Approximate values from a learned model for real and hypothetical materials.

Al21Si13.3Ti2.6O63.2 glass by ML-r2SCAN (remark: a learned potential made the glass) => ΔE_f -3.04 eV per atom
Ta19.5Si10.5O69.9 glass by ML-r2SCAN (remark: a learned potential made the glass) => ΔE_f -2.92 eV per atom
arsenic-selenium-sulfur glass (34 at.% As, 56 at.% Se and 10 at.% S) by ML-r2SCAN+D3 (remark: a learned potential made the glass) => ΔE_f -0.01 eV per atom
amorphous Al67Ta19Si14 oxide by ML-r2SCAN (remark: a learned potential made the glass) => ΔE_f -3.05 eV per atom
Ti20Si13.3O66.7 glass by ML-r2SCAN (remark: a learned potential made the glass) => ΔE_f -2.93 eV per atom
amorphous S39Ge18Te29Se14 by ML-r2SCAN+D3 (remark: a learned potential made the glass) => ΔE_f -0.11 eV per atom
amorphous La46Al30Si24 oxide by ML-r2SCAN (remark: a learned potential made the glass) => ΔE_f -3.39 eV per atom
Ge18.7Sc8.3Y7.2Ti1.8O64.1 glass by ML-r2SCAN (remark: a learned potential made the glass) => ΔE_f -2.79 eV per atom
amorphous S63Ta37 oxynitride with 12% N by ML-r2SCAN (remark: a learned potential made the glass) => ΔE_f -2.22 eV per atom
amorphous Al53Y26Si21 oxide by ML-r2SCAN (remark: a learned potential made the glass) => ΔE_f -3.27 eV per atom
silicon-antimony-tellurium glass (23 at.% Si, 22 at.% Sb and 55 at.% Te) by ML-r2SCAN+D3 (remark: a learned potential made the glass) => ΔE_f 0.03 eV per atom
gallium-germanium-antimony-tellurium glass (37 at.% Ga, 25 at.% Ge, 4 at.% Sb and 34 at.% Te) by ML-r2SCAN+D3 (remark: a learned potential made the glass) => ΔE_f -0.17 eV per atom
Sr15.6Si15.2Y9.2O59.9 glass by ML-r2SCAN (remark: a learned potential made the glass) => ΔE_f -3.31 eV per atom
amorphous Sb26Si18Ge10Te46 by ML-r2SCAN+D3 (remark: a learned potential made the glass) => ΔE_f 0.06 eV per atom
Si15.8Ta9.1Sc7Sr1.7O66.4 glass by ML-r2SCAN (remark: a learned potential made the glass) => ΔE_f -3.10 eV per atom
amorphous Ge33Si14S53 by ML-r2SCAN+D3 (remark: a learned potential made the glass) => ΔE_f -0.32 eV per atom
germanium-arsenic-antimony-tellurium-sulfur glass (19 at.% Ge, 35 at.% As, 9 at.% Sb, 11 at.% Te and 26 at.% S) by ML-r2SCAN+D3 (remark: a learned potential made the glass) => ΔE_f -0.02 eV per atom
amorphous As51Ge18S24Se7 by ML-r2SCAN+D3 (remark: a learned potential made the glass) => ΔE_f -0.02 eV per atom
Si26.3Ti7O66.7 glass by ML-r2SCAN (remark: a learned potential made the glass) => ΔE_f -2.94 eV per atom
amorphous As23Ge13Si9Te55 by ML-r2SCAN+D3 (remark: a learned potential made the glass) => ΔE_f 0.08 eV per atom
silicon-tellurium-selenium glass (9 at.% Si, 35 at.% Te and 56 at.% Se) by ML-r2SCAN+D3 (remark: a learned potential made the glass) => ΔE_f -0.06 eV per atom
amorphous Si62Al34Sr4 oxynitride with 23% N by ML-r2SCAN (remark: a learned potential made the glass) => ΔE_f -2.50 eV per atom
silicon-arsenic-tellurium-selenium glass (6 at.% Si, 27 at.% As, 28 at.% Te and 39 at.% Se) by ML-r2SCAN+D3 (remark: a learned potential made the glass) => ΔE_f -0.02 eV per atom
amorphous Si60Ta32La8 oxynitride with 38% N by ML-r2SCAN (remark: a learned potential made the glass) => ΔE_f -2.19 eV per atom